Predictions of a model fitted to DFT for known or invented materials (not first-principles results):

ML-r2SCAN+rVV10 gives Pm-3n Nb3Ge(110) on P63/mmc Ti(0001) a minimum interfacial distance of 2.62 Å.

ML-r2SCAN+rVV10 predicts that CoPt(001) on a NaH(100) substrate, coincidence cell 2 has a minimum interfacial distance of 1.76 Å.

ML-r2SCAN+rVV10 predicts that TbTe(100) on a HgCdTe₂(001) [zincblende (100)] substrate has a minimum interfacial distance of 3.01 Å.

ML-r2SCAN+rVV10 gives IrGe(001) on a Cu₃TaSe₄(110) substrate a minimum interfacial distance of 2.35 Å.

ML-r2SCAN+rVV10 predicts that LuS(100) on a SrMoO₄(001) substrate, coincidence cell 2 has a minimum interfacial distance of 2.09 Å.

ML-r2SCAN+rVV10 predicts that Immm LiC(101) on I-42d MgSiAs2(110) has a minimum interfacial distance of 1.93 Å.

ML-r2SCAN+rVV10 predicts that hexagonal CdS(101̄0) on a Ba₃In₂O₆(001) substrate has a minimum interfacial distance of 2.23 Å.

ML-r2SCAN+rVV10 predicts that I4/mmm Sm2O2Te(101) on Pmc21 ScAlN2(010) [wurtzite (10-10)] has a minimum interfacial distance of 2.16 Å.

ML-r2SCAN+rVV10 gives AgAlTe₂(110) on a ScNiSb(110) substrate a minimum interfacial distance of 2.48 Å.

ML-r2SCAN+rVV10 predicts that Ta₂N(101̄0) on a BaAg₂(011) substrate has a minimum interfacial distance of 2.47 Å.

ML-r2SCAN+rVV10 gives Ni₃Sn₄(100) on a WS₂(0001) substrate a minimum interfacial distance of 2.17 Å.

ML-r2SCAN+rVV10 predicts that Se(101̄0) on a cubic ZnS(110) substrate, coincidence cell 2 has a minimum interfacial distance of 2.77 Å.

ML-r2SCAN+rVV10 predicts that Au(111) on a CoAsS(010) substrate, coincidence cell 3 has a minimum interfacial distance of 2.43 Å.

ML-r2SCAN+rVV10 predicts that NaHF₂(011̄2) on an YCuO₂(101̄0) substrate has a minimum interfacial distance of 2.21 Å.

ML-r2SCAN+rVV10 gives P21/m HfSe3(001) on F-43m InP(100) a minimum interfacial distance of 2.97 Å.

ML-r2SCAN+rVV10 predicts that Pnnm FeAs2(101) on F-43m GaAs(100), fit 2 has a minimum interfacial distance of 2.37 Å.